Approximate values from a learned model for materials that may not exist (not first-principles results).

Sr3VSb3 (#62) / ML-r2SCANh / ε∞ 10
Sr4WO6 (C2/c) / ML-r2SCAN+U and HSE06 / ε∞ 4.0
WB2S4 (R3m) / ML-HSE06 / ε∞ 8
Pb3CdI8 (#156) / ML-r2SCAN and r2SCAN+rVV10 / ε∞ 5.5